## CsK4AgP2 (space group P6_3/mmc)
ML-DFT (r2SCAN) results
ε_∞ (r2SCAN): 5.44

## Ge10Te3S2O15 (space group P-1)
ML-DFT (r2SCAN) results
ε_∞ (r2SCAN): 4.14

## Rb2ZrSi3O9 (space group P63/m)
ML-DFT (r2SCAN) results
ε_inf: 2.72

## TiF4 (titanium(IV) fluoride) (space group Fdd2)
ML-DFT (r2SCAN) results
ε_inf: 2.42

## Na4IrO4 (space group C2/m)
ML-hybrid DFT (HSE06) results
ε_inf: 3.38

## ordered CaSe0.75S0.25 (space group Pm-3m)
ML-hybrid DFT (HSE06) results
ε_inf: 4.85

## Sc6RhO12 (space group R-3)
ML-hybrid DFT (HSE06) results
ε_inf: 6.50

## MnLa2TeO8 (space group Cmmm)
ML-hybrid DFT (HSE06) results
ε_inf: 4.48

## Sc6Ti3SiO17 (space group P3m1)
ML-hybrid DFT (HSE06) results
ε_inf: 4.30

## KCuVO4 (space group Imma)
ML-r2SCAN and HSE06 results
ε_inf: 3.58

## K2S (space group Fm-3m)
ML-hybrid DFT (HSE06) results
ε_inf: 2.88

## LaBTe3 (space group Pna2_1)
ML-hybrid DFT (HSE06) results
ε_inf: 8.7

## Ba11Ca4La6Sb12P4 (space group P21)
ML-DFT (r2SCAN) results
ε_∞ (r2SCAN): 9.6

## TbSc3S6 (space group R-3)
ML-DFT (r2SCAN) results
ε_∞ (r2SCAN): 6.55

## BiMnSe2Cl (space group C2/m)
ML-r2SCAN+rVV10 and PBEsol+U results
ε_inf: 10.1

## EuZr6WO16 (space group P1)
ML-hybrid DFT (HSE06) results
ε_inf: 4.82

## Y2Tm3BiTe9 (space group Ima2)
ML-DFT (r2SCAN) results
ε_∞ (r2SCAN): 9.8

## NbCrTeO6 (space group P4_2nm)
ML-r2SCAN+U and HSE06 results
ε_inf: 5.40

## Ca2ZrTiO6 (space group R3)
ML-hybrid DFT (HSE06) results
ε_inf: 4.16

## MgTiO3 (magnesium titanium trioxide) (space group P-1)
ML-DFT (r2SCAN) results
ε_∞ (r2SCAN): 3.50

## BaCaAg2P2 (space group P-3m1)
ML-DFT (r2SCAN) results
ε_inf: 11.9

## Cu2Mn3Nb2O12 (space group P-1)
ML-DFT (r2SCAN) results
ε_∞ (r2SCAN): 7.17

## Sr3Sn2Se5 (space group C2)
ML-hybrid DFT (HSE06) results
ε_inf: 8.1

## Na3AsS4 (sodium tetrathioarsenate) (space group C2)
ML-DFT (r2SCAN) results
ε_∞ (r2SCAN): 4.10